Machine-learning estimates, not calculations

| crystal | theory | remark | work of separation [J/m²] |
|---|---|---|---|
| CoPt (001)/NdCd (110) junction | ML-estimated r2SCAN+rVV10 | - | 3.64 |
| Mo3Si (111)/Ti2InN (0001) junction | ML-estimated r2SCAN+rVV10 | - | 4.43 |
| Ti5Te4 (100)/tetragonal YSi2 (101) junction | ML-estimated r2SCAN+rVV10 | - | 0.88 |
| PdCoO2 (0001)/MgPSe3 (0001) junction | ML-estimated r2SCAN+rVV10 | this method failed a lab check: work of separation | 2.28 |